Estimates, from a fitted model

Columns: ML-estimated band gap [electron volts]; ML-estimated θ_D [kelvin]; ML-estimated melting point T_m [kelvins]
Zn0.01Hg0.99O: 2.2 144 841
La2Ga0.33Sb0.8As0.2S5: 1.9 262 1403
Cu2MgTe4Si0.1Ge0.9: 1.0 218 979
V2O4S: 1.1 408 1033
PS3: 2.9 204 512
NaCe3P2Se10 (I4_1/a): 1.9 206 1281
ErNdO9W2: 3.9 353 1788
Hg6Zn6ZrS14: 1.9 216 1248